amorphous Zr$_{0.63}$Hf$_{0.37}$O$_{0.21}$N$_{1.19}$; ML-r²SCAN+rVV10 (remark: a learned potential made the glass); E-modulus 160 GPa
amorphous ZnO–WO$_3$–GeO$_2$–In$_2$O$_3$ (37.9 mol% ZnO, 31.8 mol% WO$_3$, 27.7 mol% GeO$_2$, 2.6 mol% In$_2$O$_3$); ML-r²SCAN+rVV10 (remark: a learned potential made the glass); E-modulus 55 GPa
amorphous W$_{0.76}$Zr$_{0.24}$O$_{0.9}$N$_{1.24}$; ML-r²SCAN+rVV10 (remark: a learned potential made the glass); E-modulus 121 GPa
amorphous TiO$_2$–HfO$_2$–SiO$_2$ (62 mol% TiO$_2$, 24 mol% HfO$_2$, 14 mol% SiO$_2$); ML-r²SCAN+rVV10 (remark: a learned potential made the glass); E-modulus 118 GPa
amorphous Fe77Y16Si7; ML-r²SCAN (remark: a learned potential made the glass; the modulus is about 15% above a fully relaxed glass's); E-modulus 101 GPa
amorphous C58Si35H7 at 2.649 g/cm³; ML-r²SCAN+rVV10 (remark: a learned potential made the glass); E-modulus 256 GPa
amorphous Co40Ni38Al22 oxide; ML-r²SCAN+rVV10 (remark: a learned potential made the glass); E-modulus 114 GPa
amorphous Si75Ta25 oxynitride with 39% N; ML-r²SCAN+rVV10 (remark: a learned potential made the glass); E-modulus 125 GPa
amorphous Si69B23Zn8 oxide; ML-r²SCAN+rVV10 (remark: a learned potential made the glass); E-modulus 51.2 GPa
amorphous Si58B20C22; ML-r²SCAN (remark: a learned potential made the glass; the modulus is about 15% above a fully relaxed glass's); E-modulus 117 GPa
amorphous Zr69La11Li13P7; ML-r²SCAN (remark: a learned potential made the glass; the modulus is about 15% above a fully relaxed glass's); E-modulus 59 GPa
amorphous ZrO$_2$–SiO$_2$–HfO$_2$ (62 mol% ZrO$_2$, 27 mol% SiO$_2$, 11 mol% HfO$_2$); ML-r²SCAN+rVV10 (remark: a learned potential made the glass); E-modulus 116 GPa